- Li2Ag3Zn2 (space group Cmcm): ML-DFT-r2SCAN predicted band-gap energy 0.0 eV
- CdH₇C₈N₇O₄ (space group #15): ML-r2SCAN+rVV10 predicted band-gap energy 3.5 eV
- NaTlS (sodium thallium sulfide) (space group #70): ML-DFT-r2SCAN predicted band-gap energy 1.5 eV
- Hf-V-Rh-Al compound HfVRhAl (space group #216): ML-DFT-r2SCAN predicted band-gap energy 0.4 eV
- B₈GeIn₃RuSi₂Ti₃ (space group #146): ML-r2SCANh predicted band-gap energy 0.0 eV
- As2Po2Se (space group R-3m): ML-r2SCAN+rVV10 predicted band-gap energy 0.1 eV
- Rb₂PdS (rubidium palladium sulfide) (space group #63): ML-rev-vdW-DF2 predicted band-gap energy 0.5 eV
- C₂₈H₁₆N₁₀SrF₄ (space group #82): ML-r2SCAN+rVV10 predicted band-gap energy 3.7 eV
- Sc2As4Fe3C3 (space group P2): ML-DFT-r2SCAN predicted band-gap energy 0.0 eV
- Hf5VIr6 (space group Immm): ML-DFT-r2SCAN predicted band-gap energy 0.0 eV
- SrCr₂As₂ (strontium chromium arsenide) (space group #139): ML-DFT-r2SCAN predicted band-gap energy 0.0 eV
- YMg8Cu4 (space group I4/mmm): ML-DFT-r2SCAN predicted band-gap energy 0.0 eV